Calculated results with some random noise added

Hf0.5Zr0.5O2 in hafnia's polar orthorhombic form, with Hf and Zr in alternate (001) planes, single Sc atom replacing Hf next to an extra H atom between lattice sites by approximate HSE06 → energy of the +1/0 transition above the valence band top 0.6 eV
4H-SiC, complex of B at a C site and substitutional O on the C sublattice by approximate HSE06 → +1/0 level, VBM-referenced 2.53 eV
β-Ga2O3, Mg on Ga's site next to a vacancy of Ga by approximate HSE06 (remark: Mg_Ga–v_Ga(-3) may not be converged; Mg_Ga–v_Ga(-4) may not be converged; Mg_Ga–v_Ga can rearrange into a lower defect) → location of ε(-3/-4) above the valence band edge 3.16 eV
wurtzite GaN, Sc on the Ga site next to a H atom at an interstitial site by approximate HSE06 → thermodynamic charge transition level (+1/-1) from the valence band 2.6 eV